Compound; Method; Energy per unit area to separate the interface into unrelaxed slabs [J/m2]
ML InSe/Rh(110) interface; ML-r²SCAN+rVV10; 1.97
ML SnO/Rh(100) interface; ML-r²SCAN+rVV10; 2.68
ML HfSe2/Ir(111) interface; ML-r²SCAN+rVV10; 1.15
ML GaS/NiSi2(110) interface; ML-r²SCAN+rVV10; 0.31
monolayer PtS2 on Bi(0001); ML-r²SCAN+rVV10; 0.33
monolayer Sb2Te3 on Ru(10-11); ML-r²SCAN+rVV10; 3.01
ML MoTe2/MoSi2(110) interface; ML-r²SCAN+rVV10; 0.92
ML ZrS2/Mo(110) interface; ML-r²SCAN+rVV10; 2.50
ML BiOBr/NbC(100) interface; ML-r²SCAN+rVV10; 0.45
ML ZrSe3/W(100) interface; ML-r²SCAN+rVV10; 4.48
monolayer Sb2Te3 on Fe(100); ML-r²SCAN+rVV10; 2.72
ML WSe2/Ag(111) interface; ML-r²SCAN+rVV10; 0.64